Machine-learning estimates, not calculations

Compound, Method, Remark, Result
P63/mmc Zr2InN(0001) on Pm-3m KZnF3(100), surrogate r²SCAN+rVV10, this method failed a lab check: work of separation, ideal work of separation (W_sep) 2.9 J/m^2
ZnSnF₆(112̄0)/Rb₂Se(111) junction, surrogate r²SCAN+rVV10, -, ideal work of separation (W_sep) 0.6 J/m^2
YPt₃(110)/CsPbCl₃(100) junction, surrogate r²SCAN+rVV10, this method failed a lab check: work of separation, ideal work of separation (W_sep) 1.4 J/m^2
CaO₂H₂(0001)/6H SiC(0001)A junction, surrogate r²SCAN+rVV10, -, ideal work of separation (W_sep) 1 J/m^2
Cs₂S₃(010)/SiO₂(110) [I4̄2d] junction, surrogate r²SCAN+rVV10, -, ideal work of separation (W_sep) 0.6 J/m^2
Sr₃Sn₂O₇(100)/PbS(100) junction, surrogate r²SCAN+rVV10, -, ideal work of separation (W_sep) 1.2 J/m^2
Fe(110)–VC(110) interface, surrogate r²SCAN+rVV10, "this method has passed no lab check, and failed one on pairs that react", separation work 5.1 J/m^2
Pca21 CoAsS(010) on Amm2 BaTiO3(100), surrogate r²SCAN+rVV10, -, ideal work of separation (W_sep) 0.7 J/m^2
BaZnO₂(011̄2)/Rh₂S₃(100) junction, surrogate r²SCAN+rVV10, -, ideal work of separation (W_sep) 1.2 J/m^2
Ir₃Si(001)/Pb(111) junction, surrogate r²SCAN+rVV10, -, ideal work of separation (W_sep) 3 J/m^2
Hf₂S(0001)/SrNb₂O₆(101) junction, surrogate r²SCAN+rVV10, this method failed a lab check: work of separation, ideal work of separation (W_sep) 2.8 J/m^2
PdSb₂(110)/Nb₅B₆(010) junction, surrogate r²SCAN+rVV10, -, ideal work of separation (W_sep) 3.3 J/m^2
Na₂HgO₂(001)/PbI₂(0001) [4H polytype] junction, surrogate r²SCAN+rVV10, -, ideal work of separation (W_sep) 0.2 J/m^2
ZrSe₂(0001)/Rb₂S₃(110) junction, surrogate r²SCAN+rVV10, -, ideal work of separation (W_sep) 0.3 J/m^2
Ca₃BiN(110)/GaPO₄(101̄2) junction, surrogate r²SCAN+rVV10, -, ideal work of separation (W_sep) 1.9 J/m^2
Ir(100)/α-W(100) junction, surrogate r²SCAN+rVV10, -, ideal work of separation (W_sep) 6.6 J/m^2